Values estimated by a neural network for real and hypothetical materials (not calculations):

ML-r²SCAN+rVV10 with HSE06 band edges run on ZnO(10−10) (wurtzite structure) with a Pt(001) overlayer finished: electron barrier = 0.66 eV
ML-r²SCAN+U run on orthorhombic La3MnCuBi3O12 (space group No. 62) finished: hole mass = 3.05 m_e
ML-r²SCAN run on Sr6P(CN2)2N3 (space group P21212) finished: estimated band gap = 1.86 eV
ML-r²SCAN+rVV10 run on TaS2/h-BN monolayer junction finished: unrelaxed work of separation = 0.28 J/m²
ML-RPBE run on (011) orthorhombic PuIrGe2 surface (space group No. 71) finished: adsorption energy of CO by RPBE = -1.44 eV
ML-r²SCAN+rVV10 with HSE06 band edges run on CoF2(110) (P42/mnm) covered by HfTe5(010) (Cmcm) (remark: this method failed a lab check) finished: electron barrier = 2.00 eV
ML-HSE06 run on (100) orthorhombic WH3N5OZn surface (space group No. 57), from the bulk band edges finished: ionization potential = 6.36 eV
ML-r²SCAN run on Cu2Sb on a Si(001) substrate, with Te segregation finished: interface energy = 0.68 J/m²
ML-r²SCAN run on film of PbHf on amorphous ZrO2 (remark: a learned potential made the glass) finished: unrelaxed work of separation = 1.81 J/m²
ML-HSE06 run on (111) monoclinic Zn2P2O7 surface (space group No. 15), from the bulk band edges finished: ionization potential = 8.95 eV
ML-r²SCAN run on Sc2Pt on a ZnTe(001) substrate finished: interface energy = -0.12 J/m²
ML-r²SCAN run on monoclinic Pb4Te2TaAsO13 (space group No. 5), temperature: 300 finished: mean lattice thermal conductivity with one isotope of each element at 300 K by the Boltzmann equation in r2SCAN = 0.84 W/(m K)